A fitted model's guesses for real and hypothetical materials

monolayer WSi2N4 on CoSi2(111)
functional: ML-r2SCAN+rVV10 with HSE06 band edges
remark: this method failed a lab check
n-type SBH: 1.9 eV

monolayer ZrSe3 on Ta(110)
functional: ML-r2SCAN+rVV10 with HSE06 band edges
remark: this method failed a lab check
n-type SBH: 0.1 eV

monolayer WSi2N4 on TiC(100)
functional: ML-r2SCAN+rVV10 with HSE06 band edges
remark: this method failed a lab check
n-type SBH: 1.4 eV

monolayer ZrS3 on Pb(110)
functional: ML-r2SCAN+rVV10 with HSE06 band edges
remark: this method failed a lab check
n-type SBH: 0.1 eV